trigonal RaBiO$_{2}$I (P31m, no. 157) was studied in ML-r2SCAN meta-GGA, where its conduction-band effective mass equals 0.6 m_0.
A neutral v$_\text{N}$ center in orthorhombic LiNH$_{2}$ (lithium amide) (P2$_{1}$2$_{1}$2, no. 18) (N-rich) was studied in ML-r2SCAN meta-GGA, where its formation enthalpy equals 2.5 eV.
Within ML-r2SCAN meta-GGA, a-Ge$_{48}$Se$_{22}$Te$_{30}$ (remark: a learned potential made the glass) is found to have a static dielectric constant ε$_{0}$ of 27.
TiW (100) [bcc (100)]/TeO$_{3}$ (10$\bar{1}$1) was studied in ML-r2SCAN+rVV10 (remark: this method failed a lab check), where its ideal work of separation equals 6.6 J/m2.
Within ML-r2SCAN meta-GGA, orthorhombic MoIrPt$_{2}$ (Pmm2, no. 25) is found to have an estimated band-gap energy of 0.0 eV.
In0.4375Ga0.5625P/In0.25Al0.6875Ga0.0625P on GaAs(001) was studied in ML-HSE06 + spin-orbit coupling (remark: this method failed a lab check), where its VBM of In$_{0.4375}$Ga$_{0.5625}$P relative to In$_{0.25}$Al$_{0.6875}$Ga$_{0.0625}$P equals 0.3 eV.
a-Ge$_{23}$S$_{35}$Si$_{4}$Te$_{38}$ was studied in ML-r2SCAN with HSE06's shift (remark: a learned potential made the glass; this method failed a lab check), where its estimated Tauc gap equals 0.9 eV.
Cs2Cd5SnSe8 (P-42m) (temperature: 300) was studied in ML-r2SCAN+rVV10, where its Tr(κ$_{L}$)/3 of the isotopically pure material at room temperature (BTE, r2SCAN functional) equals 0.7 W m⁻¹ K⁻¹.